Properties predicted by machine learning:

Task: estimate the ML-r2SCAN + spin-orbit coupling result for Mg5TeSe4 [I4/m].
Answer: valence-band spin-splitting constant 0.000 eV Å

Task: estimate the ML-r2SCAN + spin-orbit coupling result for the magnesium thallium selenide Mg6Tl4Se9 [C2/c, #15].
Answer: valence-band spin-splitting constant 0.000 eV Å

Task: estimate the ML-r2SCAN + spin-orbit coupling result for Li2Bi2IBr7 [C2/c, #15].
Answer: valence-band spin-splitting constant 0.000 eV Å

Task: estimate the ML-r2SCAN + spin-orbit coupling result for Cu3Sb5S9O3 [R-3c, #167].
Answer: valence-band spin-splitting constant 0.000 eV Å

Task: estimate the ML-r2SCAN + spin-orbit coupling result for Ca2IClF2 [P4mm].
Answer: valence-band spin-splitting constant 0.100 eV Å

Task: estimate the ML-r2SCAN + spin-orbit coupling result for the rubidium copper hydride Rb2CuH3 [P6_3/mmc, #194].
Answer: valence-band spin-splitting constant 0.000 eV Å

Q: What does ML-r2SCAN + spin-orbit coupling give for Sr4Mo4Pb3SeO24 [C2/c, #15]?
A: The valence-band spin-splitting constant is 0.000 eV Å.

Task: estimate the ML-r2SCAN + spin-orbit coupling result for K3Ba8PI4O22 [P21/c].
Answer: valence-band spin-splitting constant 0.000 eV Å